Estimated by a model fitted to DFT

HfO2 (Pca21), F on O's site next to Na on Hf's site
functional: estimated DFT-HSE06
binding energy (positive if they attract) (Fermi level at the conduction band's bottom): 0.42 eV